Mg3ZnSe4 [P-43m], Co on Mg's site
functional: ML-DFT-HSE06
remark: further charges may be stable
(+/0) defect level above the top of the valence band: 0.13 eV

Be2Si2AsP3 [C2], V on Be's site
functional: ML-DFT-HSE06
remark: further charges may be stable
(+/0) defect level above the top of the valence band: 1.05 eV

bismuth sulfide Bi2S3 [Pbcn, orthorhombic], Bi self-interstitial (Bi_i)
functional: ML-r²SCAN with HSE06 band edges
remark: further charges may be stable
(+/0) defect level above the top of the valence band: 1.77 eV

CsTaB2O6 [Pmn21], Ti on Ta's site
functional: ML-r²SCAN with HSE06 band edges
remark: further charges may be stable
(+/0) defect level above the top of the valence band: 1.27 eV

HgZn2Si3As6 [Pna2_1, orthorhombic], Si-on-As antisite defect (Si_As)
functional: ML-DFT-HSE06
remark: further charges may be stable
(+/0) defect level above the top of the valence band: 0.01 eV

Zn2FeO2N [Cmc2_1, orthorhombic], Al replacing Zn (Al_Zn)
functional: ML-r²SCAN with HSE06 band edges
remark: further charges may be stable
(+/0) defect level above the top of the valence band: 2.56 eV

hafnium selenide HfSe3 [P2_1/m, monoclinic], F replacing Se (F_Se)
functional: ML-DD-RSH-CAM
remark: further charges may be stable
(+/0) defect level above the top of the valence band: 1.03 eV

indium gallium arsenide InGa2As3 [Cc, monoclinic], Ga self-interstitial (Ga_i)
functional: ML-r²SCAN+rVV10 with HSE06 band edges
remark: further charges may be stable
(+/0) defect level above the top of the valence band: 1.00 eV

lanthanum actinium oxide LaAcO3 [R-3c, rhombohedral], vacancy on the O sublattice (V_O)
functional: ML-PBE0
remark: further charges may be stable
(+/0) defect level above the top of the valence band: 4.32 eV

indium phosphide InP [P6_3mc, hexagonal], Cr replacing In (Cr_In)
functional: ML-DFT-HSE06
remark: further charges may be stable
(+/0) defect level above the top of the valence band: 0.10 eV

rubidium lithium molybdenum oxide RbLiMoO4 [Cc, monoclinic], Fe replacing Li (Fe_Li)
functional: ML-DFT-HSE06
remark: further charges may be stable
(+/0) defect level above the top of the valence band: 4.72 eV

ordered Sn0.25Si0.75O2 [Immm, orthorhombic], O self-interstitial (O_i)
functional: ML-r²SCAN with HSE06 band edges
remark: further charges may be stable
(+/0) defect level above the top of the valence band: 0.86 eV